In0.6875Al0.3125As0.5P0.5/InAlAs (In content 75%) grown on In0.5Ga0.5As(001) by ML-HSE06 + spin-orbit coupling -> estimated band gap of In0.75Al0.25As 0.88 eV
In0.125Ga0.875As0.9375P0.0625/Hg0.0625Mg0.9375S0.6875Te0.3125 grown on Si(110) by ML-HSE06 + spin-orbit coupling -> estimated band gap of Hg0.0625Mg0.9375S0.6875Te0.3125 1.41 eV
SiGe (Ge content 25%)/SiGe (Ge content 50%) grown on Si0.9375Ge0.0625(001) by ML-HSE06 + spin-orbit coupling -> estimated band gap of Si0.5Ge0.5 0.81 eV
Hg0.6875Zn0.3125S0.375Te0.625/ZnSeTe (Te content 62.5%) grown on MgSe0.875S0.125(001) by ML-HSE06 + spin-orbit coupling -> estimated band gap of ZnSe0.375Te0.625 1.90 eV
InAlAs (In content 37.5%)/Al0.125Ga0.875As0.375Sb0.625 grown on InP(001) by ML-HSE06 + spin-orbit coupling -> estimated band gap of Al0.125Ga0.875As0.375Sb0.625 0.82 eV
Al0.5625Ga0.4375As0.375Sb0.625/Al0.75Ga0.25As0.8125Sb0.1875 on In0.75Al0.25As(001) by ML-HSE06 + spin-orbit coupling -> estimated band gap of Al0.75Ga0.25As0.8125Sb0.1875 1.33 eV
AlAsSb (Sb content 56.25%)/GaAsSb (Sb content 50%) grown on InAs(110) by ML-HSE06 + spin-orbit coupling -> estimated band gap of GaAs0.5Sb0.5 0.317 eV
InAlAs (In content 31.25%)/In0.0625Al0.9375As0.6875P0.3125 grown on Zn0.375Cd0.625Se(001) by ML-HSE06 + spin-orbit coupling -> estimated band gap of In0.0625Al0.9375As0.6875P0.3125 1.57 eV
Ge/GaAs0.625P0.375 on InP(001) by ML-HSE06 + spin-orbit coupling -> estimated band gap of GaAs0.625P0.375 0.86 eV
InAlAs (In content 18.75%)/Si grown on In0.1875Al0.8125As(001) by ML-HSE06 + spin-orbit coupling -> estimated band gap of Si 0.562 eV
In0.4375Ga0.5625As/GaAs0.0625Sb0.9375 on Ge(110) by ML-HSE06 + spin-orbit coupling -> estimated band gap of GaAs0.0625Sb0.9375 0.446 eV
Zn0.5625Cd0.4375S0.25Te0.75/ZnTe on ZnTe(001) by ML-HSE06 + spin-orbit coupling -> estimated band gap of ZnTe 1.99 eV